Surrogate-model predictions (not first-principles results).

[ML-r2SCAN] orthorhombic Ti₉Co₃GeRh₄N₁₀ (Pmmm): heat of formation = -1.25 eV/atom
[ML-r2SCAN] orthorhombic HfSi₆ (Pmma): heat of formation = -0.08 eV/atom
[ML-r2SCAN] monoclinic Ni₅Ir₃ (C2/m): heat of formation = 0.04 eV/atom
[ML-r2SCAN] orthorhombic Zn₁₂Fe₁₅Ir₅ (Cmmm): heat of formation = -0.06 eV/atom
[ML-r2SCAN+rVV10] La3Si2Pb3Se7 (P4/mmm): heat of formation = -1.25 eV/atom
[ML-r2SCAN] rhombohedral Hf₆Ta₂Ti₃N₇ (R3m): heat of formation = -1.52 eV/atom
[ML-r2SCAN] Hf9W4Fe (R3m): heat of formation = 0.00 eV/atom
[ML-r2SCAN] orthorhombic Ca₂Mn₃Sb (Fmmm): heat of formation = -0.32 eV/atom
[ML-r2SCAN+U] monoclinic SrGdTiFeO₆ (P2₁): heat of formation = -3.13 eV/atom
[ML-r2SCAN] monoclinic lanthanum dodecaboride (LaB₁₂) (P2): heat of formation = -0.23 eV/atom
[ML-r2SCAN+rVV10] Sn2TiO4 (P2): heat of formation = -2.24 eV/atom
[ML-PBEsol] Lu2Hg2O (Fd-3m): heat of formation = -1.46 eV/atom